Task: estimate the ML-r²SCAN result for CdZnTeSe in I212121.
Answer: electron effective mass 0.107 m_e